According to ML-HSE06, Cu1 S4 V2 [C2/m, monoclinic] has a predicted band gap of 0.04 eV.